C18H16IS8 (P-1) by ML-HSE06+D3 => estimated minimum direct energy gap 1.11 eV
Al5 Au2 Mg3 (P-3m1) by ML-DFT (r2SCAN) => −ε′/ε″ (633 nm) 0.49
Al3In2Ag5O10 (C2/m) by ML-r²SCAN shifted to the HSE06 gap => theoretical maximum power conversion efficiency of a 0.5 μm thick solar cell from direct absorption 3.1 %
Cd6 I1 Mg7 Mo1 Te13 (R3) by ML-r²SCAN+rVV10 => largest atom-resolved magnetic moment 2.83 Bohr magnetons
Cd1 I2 (R-3m) by ML-r²SCAN+rVV10 and r²SCAN => stabilisation energy of the electron polaron 34 meV
HfTiO4 (I41md) by ML-r²SCAN shifted to the HSE06 gap => zero-frequency electronic birefringence Δn(0) 0.117
TlNb3O6(SeO3)2 (P-3m1) by ML-r²SCAN + spin-orbit coupling => spin-orbit-induced spin splitting in the valence band 0.00 meV
Bi2 Cr1 Zr1 (I4_1/amd) by ML-DFT (r2SCAN) => bulk resistivity × electron mean free path 20.2 ×10⁻¹⁶ Ω m²
CaLi2P2 (I4/mmm) by ML-DFT (r2SCAN) => ρλ product along the best axis 38.9 ×10⁻¹⁶ Ω m²
Co3 Hf1 O18 Sn2 V3 (P2_1/m) by ML-r²SCAN+U shifted to the HSE06 gap => direct absorption onset at α = 10 μm⁻¹ 3.59 eV
Tl15Ag2GeTe12 (Cc) by ML-r²SCAN+rVV10 => vm 1.25 km/s
Ca1 In15 Sn4 (P4/mmm) by ML-DFT (r2SCAN) => ε2 at 633 nm 20.3